Estimates for ideal, clean interfaces

compound  functional  remark  work of separation [J m-2]
R-3m Sb(0001) on Pnma MoO3(100)  ML-predicted r2SCAN+rVV10  this method failed a lab check: work of separation  0.37
I-42m Cu2WS4(001) on Fm-3m Mg2Si(111)  ML-predicted r2SCAN+rVV10  -  0.56